At the ML-r²SCAN+rVV10 level, Sb46Te41Se13 glass (remark: a learned potential made the glass) shows a formation energy E_f of -0.01 eV/atom.